Learned estimates of DFT results for materials that may not exist (not calculations)

We ran ML-r2SCAN+rVV10 on InTlCs2As2 (space group Ibam) (at T = 300 K) and found that its lattice thermal conductivity κ_pure of isotopically pure material is 0.76 W m⁻¹ K⁻¹.